Estimates, from a fitted model

# ML-estimated band-gap energy [electron-volts]; ML-estimated formation enthalpy [eV/atom]; ML-estimated heat conductivity [W/(m K)]; ML-estimated Young modulus [GPa]
Al2Na2SiS6 | 4.0, -1.31, 1.54, 36.5
WNa3BrO4 | 4.8, -2.19, 1.53, 44.1
La2SnSe5 | 0.77, -1.60, 0.91, 75
LiNb0.4Ta0.6O3 | 4.1, -2.89, 3.70, 189
LuPN0.2O3.8 | 7.4, -3.22, 4.41, 160
Nb2.88Ta0.12Cl7 | 0.9, -1.51, 2.16, 47.6
AlCdGaS4 (space group I-4) | 3.7, -1.05, 2.00, 60
CaAs2S4 | 2.2, -0.78, 1.42, 41.9
ZnIn2Se1.42Te2.58 | 1.5, -0.56, 1.72, 45.9
Ag2Ga2SiSe6 | 2.3, -0.56, 0.51, 50
Ca1.8Zn1.2CdSe4 | 2.6, -1.40, 1.14, 54
Li3MoBrO4 | 4.3, -2.16, 1.96, 50
Sm2MnHgS5 | 1.6, -1.58, 1.02, 76
CoNaSe2O6 | 3.7, -1.23, 1.81, 61
MoTaCsO6 | 3.3, -2.51, 1.57, 102
Rh3BiS6 | 0.63, -0.50, 2.81, 125
EuAgSF | 1.8, -2.24, 1.39, 78
Cl6Pb4Se | 2.9, -1.09, 0.422, 31.5
Li2SnZnTe4 | 1.1, -0.63, 2.56, 29.5
Ba0.75Ca0.25Te | 3.1, -1.97, 2.34, 48.0
cubic WCsPO6 (space group Fd-3m) | 3.7, -2.42, 2.10, 109
InCa3Sb3 | 0.72, -0.91, 1.32, 56
Sr0.2Ba0.8CoP2O7 | 3.9, -2.64, 2.14, 93
Ni2Rb4H3ClO5 | 3.4, -1.51, 1.16, 34.9
CeRb3I6 | 2.7, -1.72, 0.57, 14.1
Ho3Al3Fe2O12 (space group Ia-3d) | 2.7, -3.21, 5.7, 236
Sn0.02Se0.98Pb0.98S0.02 | 0.20, -0.49, 1.44, 67
ZrTlKSe3 | 1.2, -1.28, 0.67, 41.0
Nb11Fe5O30 | 1.4, -2.60, 2.71, 173
BiPrO3 | 2.7, -2.48, 1.27, 101
K1.2Li0.8S | 3.5, -1.41, 3.24, 39.3
K1.8Cs0.2SeO4 | 5.2, -1.65, 1.21, 33.1